# Estimates from a network trained on simulations for real and hypothetical materials (not simulated directly)

With ML-r2SCAN+rVV10 with HSE06 band edges, we obtain for the V$_{2}$B$_{3}$ (010)/GaP (110) interface (remark: this method failed a lab check) a Schottky barrier height for electrons of 1.4 eV. With ML-r2SCAN+rVV10 with HSE06 band edges, we obtain for Fm-3m Au(100) on R3m InGaZnO4(11-20) (remark: this method failed a lab check) a Schottky barrier height for electrons of 0.8 eV. Calculations on the ScAl$_{3}$ (110)/GaSe (0001) (P6$_{3}$/mmc) interface with ML-r2SCAN+rVV10 with HSE06 band edges (remark: this method failed a lab check) yield a Schottky barrier height for electrons of 0.3 eV. With ML-r2SCAN+rVV10 with HSE06 band edges, we obtain for Im-3m V(100) on Pnma CsPbBr3(010) (remark: this method failed a lab check) a Schottky barrier height for electrons of 0.8 eV.